Estimated by a model fitted to DFT

I4/mcm Hf$_2$Ge(112)/Im$\bar{3}$m Fe(110) was studied in ML-predicted r2SCAN+rVV10, where its work of separation equals 3.8 J m⁻².
Within ML-predicted r2SCAN+rVV10, the Cu(001)/ZrSi(210) interface (remark: this method has passed no lab check, and failed one on pairs that react) is found to have a work of separation of 3 J m⁻².
P4$_2$/n Zr$_3$Si(100)/P4/nmm Bi$_2$OS$_2$(001) was studied in ML-predicted r2SCAN+rVV10 (remark: this method failed a lab check: work of separation), where its work of separation equals 3 J m⁻².
Within ML-predicted r2SCAN+rVV10, the RuAl(110)/LaAlO$_3$(11$\bar{2}$0) interface (remark: this method failed a lab check: a work of adhesion's change between two substrates) is found to have a work of separation of 1.7 J m⁻².
Within ML-predicted r2SCAN+rVV10, Pm-3m NdHg(100) on I4/m Ti5Se4(110) is found to have a work of separation of 1.7 J m⁻².
Within ML-predicted r2SCAN+rVV10, P6$_3$/mmc Dy(10$\bar{1}$0)/Fd$\bar{3}$m LiGa(111) is found to have a work of separation of 1.7 J m⁻².
Within ML-predicted r2SCAN+rVV10, Pm$\bar{3}$m TiTc(100)/F$\bar{4}$3m ScNiSb(100) (remark: this method failed a lab check: work of separation) is found to have a work of separation of 3 J m⁻².
Within ML-predicted r2SCAN+rVV10, C2/c Ba$_2$ZnO$_3$(001)/P$\bar{4}$2m AgIn$_5$Se$_8$(001) is found to have a work of separation of 0.7 J m⁻².
Within ML-predicted r2SCAN+rVV10, the Os(0001)/GaPO$_4$(01$\bar{1}$2) interface (remark: this method failed a lab check: a work of adhesion's change between two substrates) is found to have a work of separation of 1.3 J m⁻².
the V(110)/CaO(001) interface was studied in ML-predicted r2SCAN+rVV10 (remark: this method failed a lab check: a work of adhesion's change between two substrates), where its work of separation equals 1.2 J m⁻².
P$\bar{6}$m2 WC(10$\bar{1}$0)/I4$_1$md NbAs(001) was studied in ML-predicted r2SCAN+rVV10, where its work of separation equals 5.1 J m⁻².
Fd-3m PrPt2(110) on P21/c La2Si2O7(011) was studied in ML-predicted r2SCAN+rVV10 (remark: this method failed a lab check: work of separation), where its work of separation equals 1.6 J m⁻².
Cmcm HfSi2(010) on I4/m Ti5Te4(110) was studied in ML-predicted r2SCAN+rVV10, where its work of separation equals 1.8 J m⁻².
Im$\bar{3}$m Na(111)/Pm$\bar{3}$m YPt$_3$(111) was studied in ML-predicted r2SCAN+rVV10, where its work of separation equals 1.7 J m⁻².
Within ML-predicted r2SCAN+rVV10, Fm$\bar{3}$m Ag(111)/Fm$\bar{3}$m HfC(100) is found to have a work of separation of 1.6 J m⁻².
Pbcn W$_2$C(101)/Pm$\bar{3}$m SrMg(110) was studied in ML-predicted r2SCAN+rVV10, where its work of separation equals 2.6 J m⁻².
Within ML-predicted r2SCAN+rVV10, the Ce(001)/NbSi$_2$(0001) interface (remark: this method has passed no lab check, and failed one on pairs that react) is found to have a work of separation of 3 J m⁻².
Pnma NiGe(101)/R$\bar{3}$m Sr$_2$NI(11$\bar{2}$0) was studied in ML-predicted r2SCAN+rVV10 (remark: this method failed a lab check: work of separation), where its work of separation equals 1.3 J m⁻².
Within ML-predicted r2SCAN+rVV10, I4/mcm CuAl2(110) on R-3m BaNiF6(11-20) (remark: this method failed a lab check: work of separation) is found to have a work of separation of 3.9 J m⁻².
I4/mmm TaNi$_2$(001)/P6$_3$/mmc NiSb(10$\bar{1}$1) was studied in ML-predicted r2SCAN+rVV10, where its work of separation equals 3.5 J m⁻².
Within ML-predicted r2SCAN+rVV10, the La(111)/Mo$_2$B(101) interface (remark: this method has passed no lab check, and failed one on pairs that react) is found to have a work of separation of 3.2 J m⁻².
Pm-3m SrTl(100) on I-4 ZnAl2Se4(100) was studied in ML-predicted r2SCAN+rVV10 (remark: this method failed a lab check: work of separation), where its work of separation equals 1.3 J m⁻².
Within ML-predicted r2SCAN+rVV10, P4/mmm PdHg(110)/Fm$\bar{3}$m CdF$_2$(110) (remark: this method failed a lab check: work of separation) is found to have a work of separation of 0.7 J m⁻².
Within ML-predicted r2SCAN+rVV10, Pm$\bar{3}$m CoAl(110)/Pm$\bar{3}$m TmAu(110) is found to have a work of separation of 3 J m⁻².
Within ML-predicted r2SCAN+rVV10, I4/mcm W$_5$Si$_3$(110)/P6$_3$/mmc La(0001) is found to have a work of separation of 3 J m⁻².
Within ML-predicted r2SCAN+rVV10, P42/mnm IrO2(101) on P212121 BeO2H2(001) (remark: this method failed a lab check: work of separation) is found to have a work of separation of 1.6 J m⁻².
Within ML-predicted r2SCAN+rVV10, Pnma IrSi(010)/P$\bar{3}$m1 CaCd$_2$Sb$_2$(0001) (remark: this method failed a lab check: work of separation) is found to have a work of separation of 1.4 J m⁻².
Within ML-predicted r2SCAN+rVV10, Fm$\bar{3}$m Au(111)/R$\bar{3}$c Fe$_2$O$_3$(0001) (remark: this method failed a lab check: work of separation) is found to have a work of separation of 1.2 J m⁻².
Fm$\bar{3}$m ThN(100)/Pm$\bar{3}$m TlCl(100) was studied in ML-predicted r2SCAN+rVV10 (remark: this method failed a lab check: work of separation), where its work of separation equals 0.6 J m⁻².
Pnma Ni$_2$Si(100)/P3m1 CuScS$_2$(11$\bar{2}$0) was studied in ML-predicted r2SCAN+rVV10 (remark: this method failed a lab check: work of separation), where its work of separation equals 1.7 J m⁻².
Fm$\bar{3}$m Ag(111)/Fddd TiSi$_2$(010) was studied in ML-predicted r2SCAN+rVV10, where its work of separation equals 2.2 J m⁻².
Within ML-predicted r2SCAN+rVV10, Pnma Cr$_3$C$_2$(101)/Fm$\bar{3}$m Ir(100) is found to have a work of separation of 5.6 J m⁻².